Machine-learning estimates for known or invented materials (not first-principles results):

Q: What does ML-r²SCAN shifted to the HSE06 gap give for Cl5 In1 O15 Rb2 (P-1)?
A: The 589 nm birefringence is 0.062.